Approximate values from a learned model for materials that may not exist (not calculations):

With ML-r2SCAN+rVV10, we obtain for a-Hf23.7Ti7.1Ga3O66.2 (remark: a learned potential made the glass) an energy of formation ΔEf of -3.52 eV per atom. Calculations on amorphous iron-copper-phosphorus alloy (82 at.% Fe, 4 at.% Cu and 14 at.% P) with ML-DFT (r2SCAN) (remark: a learned potential made the glass) yield an energy of formation ΔEf of -0.03 eV per atom. Calculations on a-Hf29.4Al7.8O47.1N15.7 with ML-r2SCAN+rVV10 (remark: a learned potential made the glass) yield an energy of formation ΔEf of -3.10 eV per atom. With ML-r2SCAN+rVV10, we obtain for a-Zn14.1Ge13.3Ga12.9O59.8 (remark: a learned potential made the glass) an energy of formation ΔEf of -1.78 eV per atom. Calculations on amorphous N58Si42 oxynitride with 50% N with ML-r2SCAN+rVV10 (remark: a learned potential made the glass) yield an energy of formation ΔEf of -1.18 eV per atom. With ML-r2SCAN+rVV10, we obtain for a-IGTO (Ga:In:Sn = 80:18:2) (remark: a learned potential made the glass) an energy of formation ΔEf of -1.96 eV per atom. Calculations on a-SiB0.5C3.562N1.188 (2.236 g/cm3) with ML-r2SCAN+rVV10 (remark: a learned potential made the glass) yield an energy of formation ΔEf of 0.07 eV per atom. With ML-r2SCAN+rVV10, we obtain for a-SiC0.471 (2.515 g/cm3) (remark: a learned potential made the glass) an energy of formation ΔEf of 0.26 eV per atom. Calculations on amorphous Co76Lu24 oxide with ML-r2SCAN+rVV10 (remark: a learned potential made the glass) yield an energy of formation ΔEf of -2.18 eV per atom. With ML-r2SCAN+rVV10, we obtain for a-B21.2Sr12.4Ta6.4O60.1 (remark: a learned potential made the glass) an energy of formation ΔEf of -2.93 eV per atom. With ML-r2SCAN+rVV10, we obtain for a-Si17.8B8.7P7.1O66.4 (remark: a learned potential made the glass) an energy of formation ΔEf of -2.70 eV per atom. With ML-r2SCAN+rVV10, we obtain for a-Al18.1Ge15.5Ca4.2O62.3 (remark: a learned potential made the glass) an energy of formation ΔEf of -2.56 eV per atom. With ML-DFT (r2SCAN), we obtain for amorphous Fe82B7Al6P5 (remark: a learned potential made the glass) an energy of formation ΔEf of 0.01 eV per atom. Calculations on a-Al22.2Si7.8Ti7O63 with ML-r2SCAN+rVV10 (remark: a learned potential made the glass) yield an energy of formation ΔEf of -3.16 eV per atom. Calculations on amorphous Sn50In27Ga23 oxide with ML-r2SCAN+rVV10 (remark: a learned potential made the glass) yield an energy of formation ΔEf of -1.81 eV per atom. Calculations on amorphous Zr7CoNiTa alloy with ML-DFT (r2SCAN) (remark: a learned potential made the glass) yield an energy of formation ΔEf of -0.01 eV per atom.